1. MgWO4(110)/trigonal SiO2(10-11) interface, fit 4: ML-r2SCAN+rVV10 with HSE06 band edges valence band offset (MgWO4 relative to SiO2) 0.21 eV
2. RbCl(100)/KHoS2(10-14) interface: ML-r2SCAN+rVV10 with HSE06 band edges (remark: 4f levels left out) valence band offset (RbCl relative to KHoS2) -2.56 eV
3. SiC2N4(110)/MgTiO3(10-14) interface: ML-r2SCAN+rVV10 with HSE06 band edges valence band offset (SiC2N4 relative to MgTiO3) 1.12 eV
4. Fm-3m CaTe(100) on R-3m Sb2Se3(0001): ML-r2SCAN+rVV10 with HSE06 band edges valence band offset (CaTe relative to Sb2Se3) 0.35 eV
5. ErNiSb(110)/TiS3(001) interface: ML-r2SCAN+rVV10 with HSE06 band edges (remark: 4f levels left out) valence band offset (ErNiSb relative to TiS3) 0.57 eV
6. NiO(100)/Ba3TiS5(001) interface: ML-r2SCAN+rVV10 with HSE06 band edges valence band offset (NiO relative to Ba3TiS5) -1.16 eV
7. SrF2(110)/InSb(110) interface: ML-r2SCAN+rVV10 with HSE06 band edges valence band offset (SrF2 relative to InSb) -5.61 eV
8. Fdd2 Sr3As4(010) on Pnna GeAsSe(001): ML-r2SCAN+rVV10 with HSE06 band edges valence band offset (Sr3As4 relative to GeAsSe) 1.24 eV
9. cubic CuI(110)/Te3SeO8(001) interface: ML-r2SCAN+rVV10 with HSE06 band edges valence band offset (CuI relative to Te3SeO8) 2.18 eV
10. rhombohedral LaAlO3(0001)/BaMg2Sb2(0001) interface: ML-r2SCAN+rVV10 with HSE06 band edges valence band offset (LaAlO3 relative to BaMg2Sb2) -4.11 eV
11. CaO(100)/Ca4Sb2O(001) interface, fit 2: ML-r2SCAN+rVV10 with HSE06 band edges valence band offset (CaO relative to Ca4Sb2O) -2.83 eV
12. tetragonal HfO2(001)/MgSe2(100) interface: ML-r2SCAN+rVV10 with HSE06 band edges valence band offset (HfO2 relative to MgSe2) -3.24 eV
13. F-43m ZnS(110) on Pmc21 ScAlN2(010) [wurtzite (10-10)]: ML-r2SCAN+rVV10 with HSE06 band edges valence band offset (ZnS relative to ScAlN2) 0.22 eV
14. MoO3(100)/MoSe2(0001) interface: ML-r2SCAN+rVV10 with HSE06 band edges valence band offset (MoO3 relative to MoSe2) -2.73 eV
15. R-3m MgCN2(01-12) on I-42m Cu2ZnGeSe4(001): ML-r2SCAN+rVV10 with HSE06 band edges valence band offset (MgCN2 relative to Cu2ZnGeSe4) -1.84 eV
16. Ca2AsI(0001)/RbBr(100) interface: ML-r2SCAN+rVV10 with HSE06 band edges valence band offset (Ca2AsI relative to RbBr) 1.46 eV